Machine-learning estimates, not calculations

Calculations on Be on Zr's site next to interstitial Zr in monoclinic ZrO2 (P21/c) with ML-estimated HSE06 yield a pair binding energy at total charge +4 of 1.95 eV.
Calculations on P_int carrying total charge +3 in TiO2 (rutile) with ML-r2SCAN yield a migration barrier of 1.25 eV.
Calculations on a Mn_Ga substitution paired with substitutional silicon on the gallium sublattice in zinc-blende GaP with ML-predicted HSE06 yield a binding energy of the -1 complex of 0.75 eV.
With ML-predicted HSE06, we obtain for the F_O-Se_O complex in bixbyite In2O3 (remark: shallow levels aren't counted) a ε(+5/+3) − E_V of 0.41 eV.
Calculations on Zn in interstitial configuration in the 0 charge state in C (Fd-3m) (diamond-cubic) with ML-estimated r2SCAN yield a rate-limiting migration barrier of 2.17 eV.
With surrogate HSE06, we obtain for a Cl_Se substitution next to Si at a Se site in bulk 2H-WSe2 a binding energy (positive if they attract) (Cl_Se(+1) + Si_Se(-1) → Cl_Se–Si_Se(0)) of 0.63 eV.
Calculations on a nearest-neighbor pair of substitutional Ti on the Si sublattice and Sc substituting for Zr in zircon, ZrSiO4 with surrogate HSE06 yield a binding energy associated with Sc_Zr(-1) + Ti_Si(-1) → Sc_Zr–Ti_Si(-2) of -0.19 eV.
Calculations on vacancy-assisted Nb on Si sites (with V_Si), q = 0 in SiC (3C) with surrogate r2SCAN yield a migration barrier of 4.83 eV.
With estimated HSE06, we obtain for a Be_Zn substitution next to an oxygen vacancy in wurtzite ZnO (P63mc) a charge-neutral pair binding energy of -0.2 eV.
Calculations on Ge on Y's site next to Zn on Y's site in cubic Y2O3 (Ia-3) with ML-predicted HSE06 yield a binding energy (positive if they attract) (Ge_Y(+1) + Zn_Y(+1) → Ge_Y–Zn_Y(+2)) of 0.65 eV.
Calculations on a complex of an interstitial Ni atom and one Nb atom in place of a host Ga atom at nearest-neighbour separation in β-Ga2O3 with ML-HSE06 (remark: shallow levels aren't counted) yield a thermodynamic charge transition level (+3/+2) from the valence band of 2.08 eV.
Calculations on a Mn interstitial paired with a vanadium interstitial in zincblende ZnS with estimated hybrid DFT (HSE06) yield a binding energy for (Mn_i-vanadium_i)^{•••} from Mn_i^{•} + vanadium_i^{••} (> 0 is attractive) of -0.44 eV.